Datasheet — Cr2 O5 Rb1
ML-estimated high-frequency dielectric constant ........ 5.0

Datasheet — Cl6 Co1 K2 Na2
ML-estimated high-frequency dielectric constant ........ 2.08